Throughout this document, values are a machine-learned model's estimates of what the named functional would produce, not calculations or measurements. Some random noise has been added.

If you need the E_bind (neutral pair from neutral constituents, positive = bound) for the Na_N-Hᵢ complex in disilicon dinitride oxide (Cmc2₁), estimated HSE gives 4.6 eV.
Going by estimated HSE, the E_bind for neutral defects (positive = bound) for the vacancy–W complex (V_O–W_i) in anatase titanium(IV) oxide (#141) should be 0.3 eV.
Turning to Cu on Be's site next to F on O's site in wurtzite BeO (P63mc), the estimated HSE binding energy (positive if they attract) (between neutral defects) amounts to about 6.1 eV.
The estimated HSE result for the binding energy (neutral pair from neutral constituents, isolated defects minus complex) of a complex of the vanadium interstitial and substitutional F in diamond (C) is 7.7 eV.
The predicted pair binding energy for one tungsten atom adsorbed on the sheet and the C_Se substitutional defect side by side in 1L MoSe2 (remark: all defects neutral), using estimated HSE, is 1.0 eV.
The association energy (neutral pair from neutral constituents, isolated defects minus complex) for the N-Al pair (Nᵢ–Al(In)) in InP, according to estimated HSE, is 1.04 eV.
The estimated HSE functional places the binding energy of the complex (positive = bound) for neutral defects for a pair made of Bi at the Al position and Re at the Al position in zinc-blende AlAs at 0.7 eV.
Property: Eb for neutral pair from neutral constituents (positive if bound); system: the Si-Au pair (Si_C–Auᵢ) in cubic diamond (C); estimated HSE value: -0.1 eV.
For the P_B–O_i center in boron nitride (F-43m), estimated HSE gives the pairing energy (isolated defects minus complex) for neutral pair from neutral constituents as about 3.4 eV.
With estimated HSE, the binding energy (neutral pair from neutral constituents, > 0 is attractive) for a vacancy on the As sublattice complexed with a Co interstitial defect (V_As–Co_i) in CuAu-I ordered InGaAs2 (P-4m2, ordered alloy) is 1.6 eV.
With the estimated HSE functional, the pair binding energy (neutral pair from neutral constituents, positive = bound) for Bi on In's site next to Br on O's site in bixbyite In2O3 (Ia-3) works out to 0.3 eV.
Note that the estimated HSE pairing energy (neutral defects, isolated defects minus complex) for Sn replacing Si complexed with Br replacing C in zinc-blende silicon carbide is 0.5 eV.
System: Pd on Sn's site next to Re on Sn's site in alpha-SnO (P4/nmm); functional: estimated HSE; E<sub>b</sub> for neutral pair from neutral constituents (positive = bound): 1.2 eV.
Within the estimated HSE approximation, the E_bind (> 0 is attractive) for neutral pair from neutral constituents for the S–Te complex (SO–TeO) in α-SnO (P4/nmm) takes the value 0.0 eV.
